Learned estimates of DFT results for materials that may not exist (not calculations).

ML-r²SCAN gives Mg₅In [Cmmm] an interband part of Im ε(ω) at a photon energy of 0.75 eV of 66. ML-r²SCAN gives CaMgAl2CuSi2Ni4 [P-3m1] an interband part of Im ε(ω) at a photon energy of 0.75 eV of 26.8. ML-r²SCAN gives Y₅NbMo₈Se₂ [I4̄] an interband part of Im ε(ω) at a photon energy of 0.75 eV of 45.1. ML-r²SCAN gives CaNiPdSn₂ [I4̄m2] an interband part of Im ε(ω) at a photon energy of 0.75 eV of 25.7. ML-r²SCAN gives SrZr₂Pd₂Pt₇ [R3̄m] an interband part of Im ε(ω) at a photon energy of 0.75 eV of 55. ML-r²SCAN gives Hf₂GeS [R3m] an interband part of Im ε(ω) at a photon energy of 0.75 eV of 42.0. ML-r²SCAN gives MnAgCu₂ [P4/mmm] an interband part of Im ε(ω) at a photon energy of 0.75 eV of 41.8. ML-r²SCAN predicts that ZnIrCu [P4/nmm] has an interband part of Im ε(ω) at a photon energy of 0.75 eV of 37.5.